Surrogate-model predictions

According to ML-predicted DFT-HSE06, a complex of Sb substituting for Sr and Sn substituting for Ti in tetragonal SrTiO$_{3}$ [I4/mcm] (remark: shallow levels aren't counted) has a transition level above valence band (+3/+1) of 1.83 eV. At the ML-DFT-HSE06 level, Te on N's site next to Zr on Si's site in beta-Si3N4 [P63/m] shows a binding energy (positive if they attract) (Fermi level at mid-gap) of 0.39 eV. According to ML-predicted DFT-r2SCAN, diffusion of interstitial Pd in cubic ZnS [F$\bar{4}$3m] (zinc-blende, +3 charge state) has a migration barrier of 0.8 eV. According to ML-predicted DFT-HSE06, a complex of a Ga self-interstitial and Na in an interstitial position in GaN has a binding energy (positive if they attract) (Ga_i(+3) + Na_i(+1) → Ga_i–Na_i(+4)) of -1.04 eV.